Machine-learning estimates for materials that may not exist (not calculations)

* Al2 Te5 [C2/m], F_{Te} center, in the growth limit that most favours this defect: ML-r2SCAN+rVV10 with HSE06 band edges (remark: further charges may be stable) defect formation energy at mid-gap 1.33 eV
* Cl1 F6 Na3 Sn2 [R-3c], Li_{Na} center, in the growth limit that most favours this defect: ML-r2SCAN with HSE06 band edges (remark: further charges may be stable) defect formation energy at mid-gap 0.43 eV
* B1 Ga1 Na2 O4 [P-1], Ga_{B} center: an ML model of the study of a defect (r2SCAN, against HSE06's band edges) (remark: further charges may be stable) ΔHf of the defect at EF = E_VBM + Eg/2 in its most favorable growth limit 0.37 eV
* Ba1 P10 [Cmc2_1], H_{i} center, in the growth limit that most favours this defect: ML-r2SCAN with HSE06 band edges (remark: further charges may be stable) defect formation energy at mid-gap 1.01 eV
* Ga1 O3 Sc1 [Pbcn], Sc_{i} center, in the growth limit that most favours this defect: ML-r2SCAN with HSE06 band edges (remark: further charges may be stable) defect formation energy at mid-gap 2.92 eV
* Be1 Cu1 N8 Pt1 Si4 Zn1 [Pmn2_1], Li_{Pt} center: an ML model of the study of a defect (r2SCAN, against HSE06's band edges) (remark: further charges may be stable) ΔHf of the defect at EF = E_VBM + Eg/2 in its most favorable growth limit 0.44 eV
* Y3ScO6 [Ia-3], Pd on Sc's site: an ML model of the study of a defect (r2SCAN, against HSE06's band edges) (remark: further charges may be stable) ΔHf of the defect at EF = E_VBM + Eg/2 in its most favorable growth limit 1.29 eV
* Sr2NbN3 [C2/c], O on N's site, in the growth that favours it most: ML-r2SCAN with HSE06 band edges (remark: further charges may be stable) defect formation energy at mid-gap -0.10 eV
* Bi2 Mn1 O6 Zr1 [C2], Zr_{Mn} center, in the growth limit that most favours this defect: ML-r2SCAN with HSE06 band edges (remark: further charges may be stable) defect formation energy at mid-gap 0.59 eV
* Ca1 Ge1 O5 Si1 [C2/c], N_{O} center, in the growth limit that most favours this defect: ML-r2SCAN with HSE06 band edges (remark: further charges may be stable) defect formation energy at mid-gap 2.86 eV
* Ca5 Ga6 O14 [Cmc2_1], Sc_{Ga} center, in the growth limit that most favours this defect: ML-r2SCAN with HSE06 band edges (remark: further charges may be stable) defect formation energy at mid-gap 0.56 eV
* Y4Ga2O9 [P21/c], interstitial Y, in the growth that favours it most: ML-r2SCAN with HSE06 band edges (remark: further charges may be stable) defect formation energy at mid-gap 1.42 eV
* Rb2Mg9AgSb7S7 [P1], Sb on Rb's site, in the growth that favours it most: ML-r2SCAN with HSE06 band edges (remark: further charges may be stable) defect formation energy at mid-gap 1.41 eV
* Ge3 O8 Ti1 [P1], As_{Ge} center, in the growth limit that most favours this defect: ML-r2SCAN with HSE06 band edges (remark: further charges may be stable) defect formation energy at mid-gap 0.12 eV
* Nb1 S3 [P2_1/c], As_{S} center, in the growth limit that most favours this defect: ML-r2SCAN+rVV10 with HSE06 band edges (remark: further charges may be stable) defect formation energy at mid-gap 0.86 eV
* Pb1 Se1 [Fm-3m], Li_{i} center: an ML model of the study of a defect (r2SCAN+rVV10, against HSE06's band edges) (remark: further charges may be stable) ΔHf of the defect at EF = E_VBM + Eg/2 in its most favorable growth limit 0.46 eV
* Cu1 O8 S2 Zn1 [P2_1/c], Li_{Cu} center: an ML model of the study of a defect (r2SCAN+rVV10, against HSE06's band edges, with one trapped carrier's self-interaction removed) (remark: further charges may be stable) ΔHf of the defect at EF = E_VBM + Eg/2 in its most favorable growth limit 0.79 eV
* Ag3 P1 S4 [Pmn2_1], P_{i} center, in the growth limit that most favours this defect: ML-r2SCAN+rVV10 with HSE06 band edges (remark: further charges may be stable) defect formation energy at mid-gap 2.57 eV
* Pd1 S1 [P4_2/m], Sb_{S} center, in the growth limit that most favours this defect: ML-r2SCAN with HSE06 band edges (remark: further charges may be stable) defect formation energy at mid-gap 1.09 eV
* BaCdTe2 [Pmc21], Ba vacancy, in the growth that favours it most: ML-r2SCAN+rVV10 with HSE06 band edges (remark: further charges may be stable) defect formation energy at mid-gap 1.06 eV
* Cu16 Hf1 S32 Si7 Zn8 [Cm], Cr_{Cu} center, in the growth limit that most favours this defect: ML-r2SCAN with HSE06 band edges (remark: further charges may be stable) defect formation energy at mid-gap 1.69 eV
* Mg1 Te2 [Pa-3], N_{Te} center, in the growth limit that most favours this defect: ML-r2SCAN+rVV10 with HSE06 band edges (remark: further charges may be stable) defect formation energy at mid-gap 2.98 eV
* Ba1 Cu2 S2 [I4_1/amd], Cu_{i} center, in the growth limit that most favours this defect: ML-r2SCAN+rVV10 with HSE06 band edges (remark: further charges may be stable) defect formation energy at mid-gap 1.03 eV
* SnCrO4 [Cm], interstitial H: an ML model of the study of a defect (r2SCAN, against HSE06's band edges) (remark: further charges may be stable) ΔHf of the defect at EF = E_VBM + Eg/2 in its most favorable growth limit -0.09 eV
* Ge3TeSO9 [P21/m], In on Ge's site, in the growth that favours it most: ML-r2SCAN with HSE06 band edges (remark: further charges may be stable) defect formation energy at mid-gap 1.06 eV
* K4FeSb3S8 [P-1], Fe on S's site, in the growth that favours it most: ML-r2SCAN with HSE06 band edges (remark: further charges may be stable) defect formation energy at mid-gap 2.29 eV
* Be1 Se8 W2 Zn1 [Pmm2], V_{W} center, in the growth limit that most favours this defect: ML-r2SCAN with HSE06 band edges (remark: further charges may be stable) defect formation energy at mid-gap 2.33 eV
* In1 N5 Si1 Zr2 [C2/c], Si_{Zr} center, in the growth limit that most favours this defect: ML-r2SCAN with HSE06 band edges (remark: further charges may be stable) defect formation energy at mid-gap 2.02 eV
* Cu2MgSiTe2Se2 [Fmm2], Te vacancy, in the growth that favours it most: ML-r2SCAN+rVV10 with HSE06 band edges (remark: further charges may be stable) defect formation energy at mid-gap 2.17 eV
* Hg2 S3 Zn1 [Imm2], S_{Hg} center, in the growth limit that most favours this defect: ML-r2SCAN+rVV10 with HSE06 band edges (remark: further charges may be stable) defect formation energy at mid-gap 1.63 eV
* Ag2 Mg1 Si1 Te4 [I-42m], Mn_{Si} center: an ML model of the study of a defect (r2SCAN+rVV10, against HSE06's band edges) (remark: further charges may be stable) ΔHf of the defect at EF = E_VBM + Eg/2 in its most favorable growth limit 0.75 eV
* Cd3 O1 S2 [Fdd2], V_{O} center, in the growth limit that most favours this defect: ML-r2SCAN+rVV10 with HSE06 band edges (remark: further charges may be stable) defect formation energy at mid-gap 0.00 eV